Machine-learning estimates, not calculations

Calculations on monoclinic ZrTe3 (001)/hexagonal BaAgP (10-10) with ML-predicted r2SCAN+rVV10 (remark: this method failed a lab check: work of separation) yield a W_sep of 0.6 J m-2. Calculations on tetragonal Zr3GeO8 (101)/cubic CaO (100) with ML-predicted r2SCAN+rVV10 yield a W_sep of 1.3 J m-2. With ML-predicted r2SCAN+rVV10, we obtain for the La (111)–β-silicon nitride-structured Si3N4 (10−10) interface (remark: this method failed its lab check) a W_sep of 2.6 J m-2. With ML-predicted r2SCAN+rVV10, we obtain for cubic YH2 (110)/cubic LaZn (110) a W_sep of 2.1 J m-2. With ML-predicted r2SCAN+rVV10, we obtain for Fm-3m HfC(100) on I4/mmm TiAl3(112) a W_sep of 2.4 J m-2. With ML-predicted r2SCAN+rVV10, we obtain for Pa-3 SrN2O6(100) on I41/a SrWO4(001) a W_sep of 0.6 J m-2. With ML-predicted r2SCAN+rVV10, we obtain for L10 MnPt (001)/cubic ZnS (100) (remark: this method failed a lab check: work of separation) a W_sep of 1.9 J m-2. Calculations on orthorhombic Rb2PtS2 (011)/orthorhombic CaH2 (001) with ML-predicted r2SCAN+rVV10 yield a W_sep of 0.8 J m-2. Calculations on cubic Ge (100)/cubic SnF3 (100) with ML-predicted r2SCAN+rVV10 yield a W_sep of 0.5 J m-2.